| Compound | Space group | System | Functional | Remark | Result |
|---|---|---|---|---|---|
| CdPbRb2Cl6 | Fm-3m | - | ML-r²SCAN+rVV10 | - | electron effective mass 0.41 m_e |
| CaTiO3/K0.5Ag0.5SbO3 on K0.5Ag0.5SbO3(001) | - | - | an ML model of a dielectric-dependent hybrid + SOC | this method failed a lab check | conduction-band offset (second layer minus the first layer) -2.36 eV |
| glassy Ga20Si24Sb5Te51 | - | - | an ML model of a learned potential | - | volumetric mass density 4.63 g/cm³ |
| GaBe2KO4 | P-3m1 | neutral O-site vacancy, at the O-rich extreme | ML-hybrid DFT (HSE06) | - | ΔEf 5.85 eV |
| Th2SnK2Te6 | C2/m | - | ML-r²SCAN+rVV10 | - | electron effective mass 1.05 m_e |
| KZr3 | Cmcm | - | ML-r²SCAN, quasi-harmonic to first order | - | mean linear thermal expansion coefficient at 300 K from r2SCAN 14.3 ppm/°C |
| Sn2Zn2As3P | P1 | interstitial Zn (Zn_i) diffusion, ion charge: 3, path: the easiest | ML-r²SCAN on a learned potential's paths | - | migration barrier 0.54 eV |
| Ag(001) on NaCl(110) (rock salt structure) | - | - | ML-r²SCAN+rVV10 with HSE06 band edges | - | Schottky barrier Φn 2.62 eV |
| TlCuSe4 | P21/c | (100) surface | ML-DFT (r2SCAN) | - | ionisation energy 4.51 eV |
| Ta2O5 | C2/c | - | ML-DFT (r2SCAN) | - | ε∞ 5.06 |
| glassy Si0.71Al0.16B0.13O0.672N0.789 | - | - | ML-r²SCAN+rVV10 | a learned potential made the glass | volumetric mass density 2.73 g/cm³ |
| amorphous Y0.7Ta0.3O1.54N0.17 on 4H-SiC | - | - | ML-r²SCAN with hybrid band edges | a learned potential made the glass; this method failed a lab check | conduction-edge offset (insulator relative to the semiconductor) 0.08 eV |